Estimated by a model fitted to DFT

ML-HSE06 hybrid DFT predicts that the Bi_C–Fᵢ complex in 3C-SiC has a complex binding energy (energy cost of separating the pair) for Bi_C (q = +1) + Fᵢ (q = +1) ⇌ (Bi_C-Fᵢ) (q = +2) of 0.51 eV.

estimated HSE06 hybrid DFT gives Lu on Hf's site next to interstitial Hf in monoclinic HfO2 in P21/c (remark: shallow levels aren't counted) an E(−/2−) - E_VBM of 5.51 eV.

surrogate HSE06 hybrid DFT gives Be on In's site next to C on O's site in bixbyite In2O3 in Ia-3 a complex binding energy (energy cost of separating the pair) for Be_In (q = -1) + C_O (q = +4) ⇌ (Be_In-C_O) (q = +3) of 3.05 eV.

ML-predicted HSE06 hybrid DFT predicts that the Zr_Si–Hᵢ complex in beta-Si₃N₄ has a complex binding energy (energy cost of separating the pair) for Zr_Si (q = -1) + Hᵢ (q = -1) ⇌ (Zr_Si-Hᵢ) (q = -2) of 0.25 eV.